Surrogate-model predictions

Sn(100) on LiGaO2(100) (β-NaFeO2 structure)
functional: ML-estimated r2SCAN+rVV10
remark: this method failed a lab check: a work of adhesion's change between two substrates
reversible work per unit area to separate the interface into two free surfaces: 1.19 J m-2

Pm-3m TmTl(111) on Fm-3m YB12(111)
functional: ML-estimated r2SCAN+rVV10
work per unit area to separate the interface into two free surfaces: 3.32 J m-2

film of I4/mcm Fe2B (001) on C2/m Ni3Sn4 (100)
functional: ML-estimated r2SCAN+rVV10
work per unit area to separate the interface into two free surfaces: 3.25 J m-2

Cmcm HfGe2(021) on R-3m CuAlO2(01-12)
functional: ML-estimated r2SCAN+rVV10
remark: this method failed a lab check: work of separation
work per unit area to separate the interface into two free surfaces: 0.72 J m-2

I4/mcm CoSn2(100) on P6/mmm LaZn5(0001)
functional: ML-estimated r2SCAN+rVV10
work per unit area to separate the interface into two free surfaces: 1.96 J m-2

film of Fm-3m Rh2P (111) on Cmcm Hf3AlN (010)
functional: ML-estimated r2SCAN+rVV10
work per unit area to separate the interface into two free surfaces: 4.25 J m-2

film of Pm-3m BaMoO3 (100) on Pnma NdScO3 (101)
functional: ML-estimated r2SCAN+rVV10
remark: this method failed a lab check: work of separation
work per unit area to separate the interface into two free surfaces: 2.45 J m-2

film of Fd-3m YRh2 (100) on I-42m Ag2ZnSnS4 (103)
functional: ML-estimated r2SCAN+rVV10
remark: this method failed a lab check: work of separation
work per unit area to separate the interface into two free surfaces: 3.15 J m-2

film of P-6m2 NbN (10-10) on Pm-3m TmTl (110)
functional: ML-estimated r2SCAN+rVV10
work per unit area to separate the interface into two free surfaces: 2.46 J m-2

P63/mcm Hf5Si3(10-10) on Cmcm BaPd(010)
functional: ML-estimated r2SCAN+rVV10
work per unit area to separate the interface into two free surfaces: 1.84 J m-2

Li(110) on W2B(101) (CuAl2 structure)
functional: ML-estimated r2SCAN+rVV10
remark: this method has passed no lab check, and failed one on pairs that react
reversible work per unit area to separate the interface into two free surfaces: 2.6 J m-2

Mg(0001) on Al2O3(01−12) (corundum structure)
functional: ML-estimated r2SCAN+rVV10
remark: this method failed a lab check: a work of adhesion's change between two substrates
reversible work per unit area to separate the interface into two free surfaces: 0.91 J m-2

Pd (001) on top of CrB-type NbB (010)
functional: ML-estimated r2SCAN+rVV10
remark: this method has passed no lab check, and failed one on pairs that react
reversible work per unit area to separate the interface into two free surfaces: 4.85 J m-2

F-43m ZnSe(110) on I41/amd SrCu2O2(100)
functional: ML-estimated r2SCAN+rVV10
work per unit area to separate the interface into two free surfaces: 0.55 J m-2

film of P6/mmm YSi2 (10-11) on Pnma CaZrO3 (100)
functional: ML-estimated r2SCAN+rVV10
remark: this method failed a lab check: work of separation
work per unit area to separate the interface into two free surfaces: 1.5 J m-2

film of I4/m Ti5Te4 (110) on I4/mmm NbPd3 (112)
functional: ML-estimated r2SCAN+rVV10
work per unit area to separate the interface into two free surfaces: 1.94 J m-2

film of C2/m CuAl (10-1) on Pmmn Cu3Al (001)
functional: ML-estimated r2SCAN+rVV10
work per unit area to separate the interface into two free surfaces: 3.27 J m-2

film of Pnma BaCl2 (100) on P42/mnm Bi2MgO6 (100)
functional: ML-estimated r2SCAN+rVV10
work per unit area to separate the interface into two free surfaces: 0.8 J m-2

film of Fm-3m ThN (100) on Fm-3m ScS (100)
functional: ML-estimated r2SCAN+rVV10
work per unit area to separate the interface into two free surfaces: 2.28 J m-2

film of P213 CoSi (100) on P6/mmm AlB2 (10-11)
functional: ML-estimated r2SCAN+rVV10
work per unit area to separate the interface into two free surfaces: 2.63 J m-2

film of R-3m PtCoO2 (01-12) on Pm-3m PrMg (110)
functional: ML-estimated r2SCAN+rVV10
work per unit area to separate the interface into two free surfaces: 3.35 J m-2

P4/nmm LaSF(001) on P-4m2 Si3Ge(110) [diamond structure (100)]
functional: ML-estimated r2SCAN+rVV10
work per unit area to separate the interface into two free surfaces: 0.99 J m-2

Fd-3m C(110) on Pmc21 AlGaN2(010) [wurtzite (10-10)]
functional: ML-estimated r2SCAN+rVV10
work per unit area to separate the interface into two free surfaces: 2.38 J m-2

film of I41/amd Sn (101) on Fm-3m Cu (111)
functional: ML-estimated r2SCAN+rVV10
work per unit area to separate the interface into two free surfaces: 2.09 J m-2